Machine-learning estimates, not calculations

We ran ML-predicted HSE06 hybrid DFT on the Fe_i-P_N associate in alpha-gallium(III) nitride (remark: shallow levels aren't counted) and found that its E_CBM - E(+3/+2) is 2.95 eV.